Estimates for ideal, clean interfaces

Within ML-r²SCAN+rVV10, a film of β-W(100) on rhombohedral CaCN2(11-20) (remark: this method failed a lab check: work of separation) is found to have a W_sep of 1.38 J m⁻².

I-4 ZnGa2Te4(100) on Fdd2 Ba3P4(110) was studied in ML-r²SCAN+rVV10, where its W_sep equals 0.83 J m⁻².